Machine-learning estimates, not calculations

When the Co_Si-F_i complex in SiGe, ordered as zinc blende (the real alloy is random) is calculated with estimated HSE06, the charge-conserving binding energy for Co_Si(-1) + F_i(-1) → Co_Si–F_i(-2) is -0.04 eV.

When Cl on O's site next to interstitial Fe in monoclinic Ga2O3 is calculated with ML-estimated HSE06, the fixed-charge binding energy for Cl_O(+1) + Fe_i(0) → Cl_O–Fe_i(+1) is 0.02 eV.

When the Mn_i defect directly beside Si at a site normally held by In in bixbyite In2O3 is calculated with ML-predicted HSE06, the binding energy at E_F = the conduction band's bottom is 0.68 eV.

We ran ML-estimated HSE06 on a complex of a Nb atom occupying a Hf site and W substituting for Hf in monoclinic HfO2 and found that its binding energy of the complex formed via Nb_Hf(+1) + W_Hf(+1) → Nb_Hf–W_Hf(+2) is -0.11 eV.

When a nearest-neighbor pair of a Na atom at an interstitial site and a Cu atom at an interstitial site in silicon is calculated with estimated HSE06, the binding energy (attraction positive) for Cu_i(0) + Na_i(+1) → Cu_i–Na_i(+1) is 0.18 eV.

When Al substituting for Si immediately neighbouring an extra Be atom between lattice sites in β-Si3N4 is calculated with surrogate HSE06, the association energy for Al_Si(-1) + Be_i(0) → Al_Si–Be_i(-1) is 0.23 eV.

When the first-neighbour pair formed by F substituting for Si and substitutional P on the Si site in 4H-SiC is calculated with ML-estimated HSE06, the binding energy (positive if they attract) (F_Si(+2) + P_Si(+1) → F_Si–P_Si(+3)) is -0.38 eV.

We ran ML-predicted HSE06 on a Sn atom occupying a Ga site paired with an extra, interstitial Li atom in cubic GaAs and found that its binding energy of the pair in charge state 0 is -0.05 eV.

When a single O interstitial immediately neighbouring an extra H atom between lattice sites in wurtzite GaN in P63mc is calculated with ML-HSE06, the defect-pair binding energy for H_i(+1) + O_i(0) → H_i–O_i(+1) is 0.94 eV.

We ran ML-predicted HSE06 on a tin-for-titanium substitution paired with an interstitial vanadium atom in anatase titania in I4₁/amd and found that its pair binding energy for Sn(Ti)[0] + vanadiumᵢ[2+] ⇌ (Sn(Ti)–vanadiumᵢ)[2+] (positive means attraction) is 0.05 eV.

We ran estimated HSE06 on a complex of Ga in place of one N atom and I in place of one N atom in 2H-AlN and found that its binding energy of the complex formed via Ga_N(0) + I_N(+2) → Ga_N–I_N(+2) is 0.62 eV.

When one Ti atom in place of a host In atom and H at an interstitial site side by side in zinc-blende InP in F-43m is calculated with ML-estimated HSE06, the binding energy for Ti_In(0) + H_i(+1) → Ti_In–H_i(+1) is 0.29 eV.